Surrogate-model predictions

Q: What does ML-r²SCAN+rVV10 give for Ir(111) on BaO(110) (rock salt structure) (remark: this method failed a lab check: a work of adhesion's change between two substrates)?
A: The reversible work per unit area to separate the interface into two free surfaces is 1.21 J/m^2.

Q: What does ML-r²SCAN+rVV10 give for a film of VIr3(110) on Ca3AsN(100) (remark: this method failed a lab check: work of separation)?
A: The work per unit area to separate the interface into two free surfaces is 2.63 J/m^2.

Task: estimate the ML-r²SCAN+rVV10 result for a film of Zr2Si(101) on Pt2Ge3(100).
Answer: work per unit area to separate the interface into two free surfaces 3.75 J/m^2

Q: What does ML-r²SCAN+rVV10 give for a film of FeAl3Si2(001) on ZrTe(10-10)?
A: The work per unit area to separate the interface into two free surfaces is 1.09 J/m^2.

Task: estimate the ML-r²SCAN+rVV10 result for a film of ZrH2(112) on Re(10-11).
Answer: work per unit area to separate the interface into two free surfaces 3.65 J/m^2

Task: estimate the ML-r²SCAN+rVV10 result for a film of Ti2AlC(0001) on tetragonal MoO2(101).
Answer: work per unit area to separate the interface into two free surfaces 4.24 J/m^2

Q: What does ML-r²SCAN+rVV10 give for Nb-terminated Nb2AlC(0001) with a Re(0001) overlayer (remark: this method has passed no lab check, and failed one on pairs that react)?
A: The reversible work per unit area to separate the interface into two free surfaces is 5.5 J/m^2.

Task: estimate the ML-r²SCAN+rVV10 result for a film of ThN(111) on MoC(11-20).
Answer: work per unit area to separate the interface into two free surfaces 3.73 J/m^2